hexagonal CaIn2P2(0001) covered by cubic cesium chloride (110)
functional: ML-r2SCAN+rVV10
remark: this method failed a lab check
work of separation: 0.42 J/m²

P42/nmc HfO2(001) on P21/c Ba2TiO4(001)
functional: ML-r2SCAN+rVV10
remark: this method failed a lab check
work of separation: 1.00 J/m²

rhombohedral bismuth selenide (0001) covered by cubic nickel monoaluminide (110)
functional: ML-r2SCAN+rVV10
remark: this method failed a lab check
work of separation: 0.73 J/m²

trigonal zirconium diselenide (0001) covered by cubic magnesium aluminate (100)
functional: ML-r2SCAN+rVV10
remark: this method failed a lab check
work of separation: 0.61 J/m²

orthorhombic calcium titanate (010) covered by orthorhombic ZrGeTe4(010)
functional: ML-r2SCAN+rVV10
remark: this method failed a lab check
work of separation: 0.34 J/m²

rhombohedral MgAl2Se4(0001) covered by cubic sodium sulfide (111)
functional: ML-r2SCAN+rVV10
remark: this method failed a lab check
work of separation: 0.20 J/m²

trigonal calcium metaantimonate (10-11) covered by monoclinic vanadium pentoxide (001)
functional: ML-r2SCAN+rVV10
remark: this method failed a lab check
work of separation: 0.35 J/m²

tetragonal magnesium fluoride (100) covered by monoclinic zirconium trisulfide (001)
functional: ML-r2SCAN+rVV10
remark: this method failed a lab check
work of separation: 0.19 J/m²

hexagonal aluminum diboride (10-11) covered by L21 Co2FeAl(100), lattice match 4
functional: ML-r2SCAN+rVV10
remark: this method failed a lab check
work of separation: 4.58 J/m²

cubic boron phosphide (110) covered by cubic lithium bromide (110)
functional: ML-r2SCAN+rVV10
remark: this method failed a lab check
work of separation: 0.46 J/m²

nickel mononitride (100) (Fm-3m) covered by hexagonal zinc(0001)
functional: ML-r2SCAN+rVV10
remark: this method failed a lab check
work of separation: 1.45 J/m²

α-Mg3Sb2(10-11) covered by cubic magnesium germanide (111), lattice match 2
functional: ML-r2SCAN+rVV10
remark: this method failed a lab check
work of separation: 0.89 J/m²